Estimates, from a fitted model

ML-estimated modulus of compression [GPa]
Ag2As4O11, 115
Y4N2Se2O, 90
Ce3Co2As6Ru8, 150
Sc2Sn, 73
Ta0.2W0.8B, 345
IrMgNbTi, 153
BaCo4InS7, 62
Ti2P0.1Pt0.9, 192
RbCo0.99Fe0.01F3, 79
Si2N, 94
Rb6PClO5 (F-43m), 28.0
Sr6Cd3In4Te15, 31.2
Cs3LiSc2Cl10, 19.8
SnMoO4, 200
Na2Li9In3SeO13, 81
Ti3Sn, 111